Surrogate-model predictions

| formula | theory | remark | work of separation [J/m²] |
|---|---|---|---|
| nickel carbide (01-12) (R-3c) grown on BaMg2Sb2(10-11) (P-3m1) | ML-estimated r²SCAN+rVV10 | this method failed a lab check: work of separation | 2.25 |
| yttrium disilicide (10-11) (P6/mmm) grown on aluminum nitride (11-20) (P6_3mc) | ML-estimated r²SCAN+rVV10 | this method failed a lab check: work of separation | 1.47 |
| cesium auride (110) (Pm-3m) grown on cesium lead bromide (110) (Pm-3m) | ML-estimated r²SCAN+rVV10 | - | 0.35 |
| titanium monoxide (20-1) (C2/m) grown on SrGa4(112) (I4/mmm) | ML-estimated r²SCAN+rVV10 | - | 1.52 |
| Cmcm TiSi2(001) on Pm-3m KZnF3(110) | ML-estimated r²SCAN+rVV10 | this method failed a lab check: work of separation | 0.93 |
| P-3m1 MgO2H2(0001) on P63mc CdS(0001)A | ML-estimated r²SCAN+rVV10 | - | 0.28 |
| P42/mnm GeO2(100) on R-3m Sb2Te2Se(0001) | ML-estimated r²SCAN+rVV10 | - | 0.25 |
| MnIr(110) (P4/mmm) grown on silicon(110) (Fd-3m) | ML-estimated r²SCAN+rVV10 | this method failed a lab check: work of separation | 4 |
| P63/mmc NiSb(0001) on P6/mmm BaAg5(0001) | ML-estimated r²SCAN+rVV10 | - | 2.17 |
| Cmcm CrB(010) on Pbam PbZrO3(011) | ML-estimated r²SCAN+rVV10 | this method failed a lab check: work of separation | 1.67 |
| magnesium diboride (10-11) (P6/mmm) grown on scandium tantalate (110) (P2/c) | ML-estimated r²SCAN+rVV10 | this method failed a lab check: work of separation | 1.21 |
| magnesium diboride (0001) (P6/mmm) grown on platinum silicide (011) (Pnma) | ML-estimated r²SCAN+rVV10 | - | 2.82 |